Machine-learning estimates, not calculations

ferroelectric orthorhombic HfO2, As–Lu defect pair (As_{O}–Lu_{Hf})
functional: ML-estimated hybrid DFT (HSE06)
binding energy (positive if they attract) (As_O(+3) + Lu_Hf(-1) → As_O–Lu_Hf(+2)): 0.81 eV

4H-CSi, vanadium incorporated on the Si sublattice paired with Be in an interstitial position
functional: ML-estimated hybrid DFT (HSE06)
remark: shallow levels aren't counted
transition level above valence band (+3/+2): 0.07 eV